Surrogate-model predictions

surrogate r2SCAN+rVV10 run on LiTl(100) on AuZn(110) finished: separation work = 1.75 J/m^2
surrogate r2SCAN+rVV10 run on Fd-3m Bi2Ir2O7(100) on C2/c YNbO4(010) (remark: this method failed a lab check: work of separation) finished: separation work = 0.92 J/m^2
surrogate r2SCAN+rVV10 run on Fd-3m LaRu2(100) on Pm-3m YbIn(100) finished: separation work = 3.11 J/m^2
surrogate r2SCAN+rVV10 run on InP(111)B on ZnTe(111)B finished: separation work = 0.72 J/m^2
surrogate r2SCAN+rVV10 run on P-3m1 CaI2(0001) on P4/nmm WO3(001) finished: separation work = 0.17 J/m^2
surrogate r2SCAN+rVV10 run on Sr₂Nb₂O₇(010) on LaLuO₃(001) finished: separation work = 1.38 J/m^2
surrogate r2SCAN+rVV10 run on Bi(0001) on CaSnO₃(001) (remark: this method failed a lab check: a work of adhesion's change between two substrates) finished: ideal work of separation (W_sep) = 0.47 J/m^2
surrogate r2SCAN+rVV10 run on Pm-3m TmIn3(110) on Fm-3m Au(111) finished: separation work = 2.34 J/m^2
surrogate r2SCAN+rVV10 run on Ag₂SiO₃(011) on PtO₂(110) finished: separation work = 1.16 J/m^2
surrogate r2SCAN+rVV10 run on Ba₂Bi₂O₅(101̄) on SrZn₂As₂(0001) finished: separation work = 0.76 J/m^2
surrogate r2SCAN+rVV10 run on Sn(100) on Ni₃Sn₄(100) finished: separation work = 2.18 J/m^2
surrogate r2SCAN+rVV10 run on P63/mmc Ho(10-10) on P63/mmc Nb4AlC3(0001) finished: separation work = 3.53 J/m^2
surrogate r2SCAN+rVV10 run on V₃Ge(111) on CaI₂(0001) (remark: this method failed a lab check: work of separation) finished: separation work = 0.43 J/m^2
surrogate r2SCAN+rVV10 run on P6/mmm ZrB2(10-11) on Fddd TiSi2(001) finished: separation work = 3.23 J/m^2
surrogate r2SCAN+rVV10 run on TbMg(111) on BAs(110) (remark: this method failed a lab check: work of separation) finished: separation work = 2.45 J/m^2
surrogate r2SCAN+rVV10 run on CoSi₂(110) on ZrSi₂(021) finished: separation work = 2.92 J/m^2
surrogate r2SCAN+rVV10 run on P-3m1 Ti2O(10-10) on I4/mmm MoSi2(101) finished: separation work = 4.34 J/m^2
surrogate r2SCAN+rVV10 run on Ag(111) on YbHg(111) finished: separation work = 1.89 J/m^2
surrogate r2SCAN+rVV10 run on Fm-3m Ag(110) on Fm-3m Li2Se(110) (remark: this method failed a lab check: work of separation) finished: separation work = 0.91 J/m^2
surrogate r2SCAN+rVV10 run on F-43m CdTe(111)B on R-3 CaMgC2O6(10-14) finished: separation work = 0.41 J/m^2
surrogate r2SCAN+rVV10 run on Na(110) on NbO(110) (remark: this method has passed no lab check, and failed one on pairs that react) finished: ideal work of separation (W_sep) = 1.19 J/m^2
surrogate r2SCAN+rVV10 run on CrB₄(100) on ScRh₃(100) finished: separation work = 6.07 J/m^2
surrogate r2SCAN+rVV10 run on Fm-3m Au(111) on Fd-3m Bi2Ir2O7(100) finished: separation work = 1.08 J/m^2
surrogate r2SCAN+rVV10 run on Pnma Nb2C(011) on Fm-3m Ag(111) finished: separation work = 2.14 J/m^2